# Properties predicted by machine learning for materials that may not exist

a-Ga–Ge–Si–Te–Se (7 at.% Ga, 13 at.% Ge, 5 at.% Si, 60 at.% Te and 15 at.% Se)
functional: ML-r²SCAN+D3
remark: a learned potential made the glass
predicted gap without tail states: 1.1 eV

a-Si-Al-Ta-Ti-O-N (cation ratio Si:Al:Ta:Ti = 38:31:24:7, N/(N+O) = 0.11)
functional: ML-HSE
remark: a learned potential made the glass
predicted gap with tail states: 3.9 eV

a-Al-Ga-Ti-O-N (cation ratio Al:Ga:Ti = 69:25:6, N/(N+O) = 0.32)
functional: ML-HSE
remark: a learned potential made the glass
predicted gap with tail states: 3.6 eV

amorphous Ge14Ga12S74
functional: ML-r²SCAN+D3
remark: a learned potential made the glass
predicted gap without tail states: 2.0 eV

a-Ge–Si–Se (27 at.% Ge, 14 at.% Si and 59 at.% Se)
functional: ML-HSE
remark: a learned potential made the glass
predicted gap without tail states: 2.3 eV

a-Si0.4La0.37Sr0.23Ox
functional: ML-HSE
remark: a learned potential made the glass
predicted gap with tail states: 5.4 eV

a-Ta0.44Si0.42La0.14Ox
functional: ML-r²SCAN
remark: a learned potential made the glass
predicted gap with tail states: 3.9 eV

a-Al0.53Si0.27La0.2Ox
functional: ML-HSE
remark: a learned potential made the glass
predicted gap with tail states: 5.5 eV

a-Si0.51Al0.26Sr0.23Ox
functional: ML-r²SCAN
remark: a learned potential made the glass
predicted gap with tail states: 4.4 eV

a-Ga–Sb–Te–Se (6 at.% Ga, 30 at.% Sb, 52 at.% Te and 12 at.% Se)
functional: ML-r²SCAN+D3
remark: a learned potential made the glass
predicted gap without tail states: 1.0 eV

a-La0.54Y0.31Si0.15Ox
functional: ML-HSE
remark: a learned potential made the glass
predicted gap with tail states: 5.1 eV

a-Al0.43La0.34Si0.23Ox
functional: ML-HSE
remark: a learned potential made the glass
predicted gap with tail states: 5.5 eV

a-Si-La-O-N (cation ratio Si:La = 94:6, N/(N+O) = 0.35)
functional: ML-HSE
remark: a learned potential made the glass
predicted gap with tail states: 4.5 eV

a-Y–Ge–S (10 at.% Y, 28 at.% Ge and 62 at.% S)
functional: ML-HSE
remark: a learned potential made the glass
predicted gap without tail states: 3.0 eV

a-Y-Si-Sr-O-N (cation ratio Y:Si:Sr = 54:30:16, N/(N+O) = 0.17)
functional: ML-HSE
remark: a learned potential made the glass
predicted gap with tail states: 4.1 eV

a-Si-Y-O-N (cation ratio Si:Y = 72:28, N/(N+O) = 0.4)
functional: ML-HSE
remark: a learned potential made the glass
predicted gap with tail states: 4.5 eV

a-Ge–As–Sb (10 at.% Ge, 51 at.% As and 39 at.% Sb)
functional: ML-r²SCAN+D3
remark: a learned potential made the glass
predicted gap without tail states: 1.1 eV

a-Ga–Si–As (58 at.% Ga, 10 at.% Si and 32 at.% As)
functional: ML-HSE
remark: a learned potential made the glass
predicted gap without tail states: 1.9 eV

a-Si–Sb–Se (12 at.% Si, 15 at.% Sb and 73 at.% Se)
functional: ML-HSE
remark: a learned potential made the glass
predicted gap without tail states: 2.0 eV

a-Ge–As (21 at.% Ge and 79 at.% As)
functional: ML-HSE
remark: a learned potential made the glass
predicted gap without tail states: 1.7 eV

a-Sc-Si-O-N (cation ratio Sc:Si = 73:27, N/(N+O) = 0.12)
functional: ML-r²SCAN
remark: a learned potential made the glass
predicted gap with tail states: 3.5 eV

a-Al0.65Sc0.19Si0.09Mg0.07Ox
functional: ML-HSE
remark: a learned potential made the glass
predicted gap with tail states: 5.4 eV

a-Si0.39La0.39Mg0.22Ox
functional: ML-HSE
remark: a learned potential made the glass
predicted gap with tail states: 5.6 eV

amorphous Ge18Si8Se74
functional: ML-r²SCAN+D3
remark: a learned potential made the glass
predicted gap without tail states: 1.8 eV